Machine-learning estimates, not calculations

Compound & Method & Work of separation [J/m²] \\
\hline
Ti$_2$O (10$\bar{1}$0)/Be (0001) & ML-predicted r2SCAN+rVV10 & 3.9 \\
SrIn$_2$O$_4$ (100)/K$_2$Te (111) & ML-predicted r2SCAN+rVV10 & 0.8 \\